Surrogate-model predictions

Calculations on Re on the Hf sublattice next to P occupying one Hf site in monoclinic HfO2 with estimated HSE06 yield a pair binding energy at total charge +3 of 0.25 eV. Calculations on substitutional Mg on the Si sublattice next to a F_i interstitial in 4H-SiC with estimated HSE06 yield a binding energy of the -3 complex of -0.52 eV.